ML estimates for possibly hypothetical materials (not calculations)

Crystal & Space group & System & Functional & Remark & Result \\
\hline
CrO6Tl2 (22-1) surface & C2/c & from the bulk band edges & ML-r²SCAN & - & VBM depth below vacuum 7.44 eV \\
Al2Se3 & Cc & Se-site N (N_Se) & ML-r2SCAN with HSE06 band edges & further charges may be stable & charge-state transition level (−/0) referenced to the VBM 0.46 eV \\
NbZn & Pm-3m & Nb vacancy (V_Nb) diffusion, path: the easiest & ML-r2SCAN on a learned potential's paths & - & diffusion energy barrier 1.04 eV \\
As16Sb11Te48Ti25 glass & - & - & ML-r2SCAN+rVV10 & a learned potential made the glass & E-modulus 31.7 GPa \\
Al4PtRh3 & Pm & - & ML-r²SCAN & - & plasma energy 4.52 eV \\
GaNOZn & Pca2_1 & interstitial H (H_i) & ML-HSE & further charges may be stable & charge-state transition level (0/+) referenced to the VBM 2.69 eV \\
Cd3MgO4 & P-43m & Cd-site In (In_Cd) & ML-HSE & further charges may be stable & charge-state transition level (0/+) referenced to the VBM 1.80 eV \\
Sr0.38Al0.34Si0.28O1.45 glass & - & - & ML-r²SCAN & a learned potential made the glass & form. energy -3.18 eV per atom \\
Cr6Si2Te & P3m1 & - & ML-r²SCAN & - & G 55 GPa \\
Ag3As4CsHf4O4 & P312 & - & ML-r²SCAN & - & ΔH_f -1.76 eV per atom \\
InGaAs (81.25% In)/Al0.375Ga0.625As0.6875Sb0.3125 interface, coherently strained to (001)-oriented GaSb & - & - & ML-HSE06 + spin-orbit coupling & this method failed a lab check & valence-band edge of In0.8125Ga0.1875As above that of Al0.375Ga0.625As0.6875Sb0.3125 -0.23 eV \\
PbHfO3/LaAl0.25Sc0.75O3 interface, coherently strained to (001)-oriented LaGaO3 & - & - & an ML model of a dielectric-dependent hybrid + spin-orbit coupling & this method failed a lab check & valence-band edge of PbHfO3 above that of LaAl0.25Sc0.75O3 0.82 eV \\
Al0.61La0.35Ba0.04O1.48 glass & - & - & ML-r²SCAN & a learned potential made the glass & static dielectric constant ε_0 14.5 \\
CaCr2Na2O8 (101) surface & P-1 & - & ML-r2SCAN+U+rVV10 & - & surface energy 0.45 J/m^2 \\
Bi2Ge3O9 & P6_3/m & - & ML-r²SCAN & - & average LTC at room temperature excluding isotope scattering, from r2SCAN Boltzmann transport calculations 1.35 W/(m·K) \\
cubic CaS (100)/orthorhombic Ca3GeO (100) junction & - & - & ML-r2SCAN+rVV10 with HSE06 band edges & - & valence-band edge of CaS above that of Ca3GeO -3.61 eV \\
CdGa4P4Se & R3m & temperature: 300 & ML-r²SCAN & - & average LTC at room temperature excluding isotope scattering, from r2SCAN Boltzmann transport calculations 16.2 W/(m·K) \\
AsO5Sb & P4/n & neutral O vacancy (V_O), under oxygen-rich conditions & ML-r²SCAN & - & ΔE_f 2.24 eV \\
SrZr0.5Ti0.5O3/Sr0.5Pb0.5TiO3 interface, coherently strained to (001)-oriented Ca0.5Pb0.5HfO3 & - & - & an ML model of a dielectric-dependent hybrid + spin-orbit coupling & this method failed a lab check & valence-band edge of SrZr0.5Ti0.5O3 above that of Sr0.5Pb0.5TiO3 -1.13 eV \\
CaAlC2 & P4/nmm & - & ML-r²SCAN & - & estimated electronic band gap 0.00 eV \\
MoP2Ti & Imm2 & - & ML-r²SCAN & - & plasma energy 1.46 eV \\
Pt2RuV (010) surface & Pmmn & - & ML-RPBE & - & ΔE_ads(COOH) at the RPBE level -0.79 eV \\
Cd(0001) on GeO2(100) (rutile structure) & - & - & ML-r2SCAN+rVV10 & this method failed a lab check & interfacial work of separation 0.50 J/m^2 \\
Pb (111) on SiO2 (101) (α-cristobalite type) & - & - & ML-r2SCAN+rVV10 with HSE06 band edges & - & n-type SBH 3.36 eV \\